Estimates for ideal, clean interfaces

We ran ML-estimated r²SCAN+rVV10 on TiPtGe (100)/Sr<sub>3</sub>As<sub>4</sub> (110) and found that its interfacial work of separation is 1.8 J/m^2.
We ran ML-estimated r²SCAN+rVV10 on Cr (100)/Sr (0001) and found that its interfacial work of separation is 1.4 J/m^2.
We ran ML-estimated r²SCAN+rVV10 on Cu<sub>2</sub>CdSiTe<sub>4</sub> (001)/GaSb (100) and found that its interfacial work of separation is 1.2 J/m^2.
When YSi (010)/InGaZnO<sub>4</sub> (11-20) is calculated with ML-estimated r²SCAN+rVV10 (remark: this method failed a lab check: work of separation), the interfacial work of separation is 2.7 J/m^2.
We ran ML-estimated r²SCAN+rVV10 on A15 W (111)/GaS (0001) (remark: this method failed a lab check: work of separation) and found that its interfacial work of separation is 1.8 J/m^2.
We ran ML-estimated r²SCAN+rVV10 on NbAu<sub>2</sub> (10-10)/TaSi<sub>2</sub> (0001) and found that its interfacial work of separation is 4.6 J/m^2.
When MoB<sub>2</sub> (10-14)/Ir (111) is calculated with ML-estimated r²SCAN+rVV10, the interfacial work of separation is 4.2 J/m^2.
When NbSi<sub>2</sub> (10-10)/WSi<sub>2</sub> (001) is calculated with ML-estimated r²SCAN+rVV10, the interfacial work of separation is 3.4 J/m^2.
We ran ML-estimated r²SCAN+rVV10 on BaZrN<sub>2</sub> (001)/Sr<sub>2</sub>PdO<sub>3</sub> (001) and found that its interfacial work of separation is 1.1 J/m^2.
We ran ML-estimated r²SCAN+rVV10 on YSb (100)/KMgF<sub>3</sub> (100) (remark: this method failed a lab check: work of separation) and found that its interfacial work of separation is 0.5 J/m^2.
When SrSb<sub>2</sub>O<sub>6</sub> (10-12)/PbTe (100) is calculated with ML-estimated r²SCAN+rVV10, the interfacial work of separation is 0.6 J/m^2.
When Li (110)/HfB<sub>12</sub> (111) is calculated with ML-estimated r²SCAN+rVV10, the interfacial work of separation is 3.6 J/m^2.
When Ag (001) in contact with NiSi<sub>2</sub> (111) (fluorite structure) is calculated with ML-estimated r²SCAN+rVV10 (remark: this method has passed no lab check, and failed one on pairs that react), the interfacial work of separation is 2.1 J/m^2.
We ran ML-estimated r²SCAN+rVV10 on IrGe (101)/ZrAl<sub>3</sub> (101) and found that its interfacial work of separation is 3.4 J/m^2.
We ran ML-estimated r²SCAN+rVV10 on I4/mmm NbGa3(001) on C2/c Ta2O5(110) (remark: this method failed a lab check: work of separation) and found that its interfacial work of separation is 1.2 J/m^2.
We ran ML-estimated r²SCAN+rVV10 on LiCl (100)/SrO<sub>2</sub> (001) and found that its interfacial work of separation is 0.7 J/m^2.
When Cd (0001) in contact with Al-ended V<sub>2</sub>AlC (0001) (211 MAX structure) is calculated with ML-estimated r²SCAN+rVV10 (remark: this method has passed no lab check, and failed one on pairs that react), the interfacial work of separation is 1.4 J/m^2.
We ran ML-estimated r²SCAN+rVV10 on MnPt (110)/YMg (100) and found that its interfacial work of separation is 3.4 J/m^2.
When TaN (10-10) (P-62m)/ZrSiS (001) is calculated with ML-estimated r²SCAN+rVV10, the interfacial work of separation is 2 J/m^2.
When V<sub>3</sub>B<sub>4</sub> (001)/Bi<sub>4</sub>Se<sub>3</sub> (0001) is calculated with ML-estimated r²SCAN+rVV10, the interfacial work of separation is 2.3 J/m^2.
When rhombohedral MoS<sub>2</sub> (0001)/PbTi<sub>3</sub>O<sub>7</sub> (001) is calculated with ML-estimated r²SCAN+rVV10, the interfacial work of separation is 0.3 J/m^2.
We ran ML-estimated r²SCAN+rVV10 on P63/mmc C(0001) on Fd-3m YNi2(110) and found that its interfacial work of separation is 1.5 J/m^2.
When Be (0001)/AlN (0001)A is calculated with ML-estimated r²SCAN+rVV10 (remark: this method failed a lab check: work of separation), the interfacial work of separation is 3.2 J/m^2.
We ran ML-estimated r²SCAN+rVV10 on P63/mmc Co(0001) on Pnma Ru4Si3(010) and found that its interfacial work of separation is 4.4 J/m^2.
We ran ML-estimated r²SCAN+rVV10 on ZrS (001)/Th (111) and found that its interfacial work of separation is 1.6 J/m^2.
We ran ML-estimated r²SCAN+rVV10 on Te<sub>2</sub>O<sub>5</sub> (001)/Na<sub>3</sub>Sb (0001) and found that its interfacial work of separation is 1.5 J/m^2.
When NiGe (011)/ZnO (10-10) is calculated with ML-estimated r²SCAN+rVV10 (remark: this method failed a lab check: work of separation), the interfacial work of separation is 1.9 J/m^2.
When rhombohedral Ga<sub>2</sub>O<sub>3</sub> (01-12)/B<sub>6</sub>O (01-12) is calculated with ML-estimated r²SCAN+rVV10, the interfacial work of separation is 3 J/m^2.
We ran ML-estimated r²SCAN+rVV10 on TbZn (110)/HfS<sub>3</sub> (001) (remark: this method failed a lab check: work of separation) and found that its interfacial work of separation is 2.2 J/m^2.
When Hf<sub>2</sub>Si (211)/Ca (100) is calculated with ML-estimated r²SCAN+rVV10, the interfacial work of separation is 1.8 J/m^2.
We ran ML-estimated r²SCAN+rVV10 on GaSb (111)B/RbTbSe<sub>2</sub> (0001) and found that its interfacial work of separation is 0.5 J/m^2.
We ran ML-estimated r²SCAN+rVV10 on RuAl (110) in contact with HfC (001) (rock salt structure) (remark: this method has passed no lab check, and failed one on pairs that react) and found that its interfacial work of separation is 3.1 J/m^2.